Machine-learning estimates, not calculations

Al on the Ga sublattice next to the N-on-O substitution in monoclinic Ga2O3 was studied in ML-estimated HSE06, where its fixed-charge binding energy (q = 0) equals -0.21 eV.